Approximate values from a learned model for known or invented materials:

Within ML-BEEF-vdW, on RPBE's structures, the (102) surface of InAl$_{3}$As$_{4}$ in I$\bar{4}$2m is found to have an adsorption energy of CO by BEEF-vdW of -0.57 eV.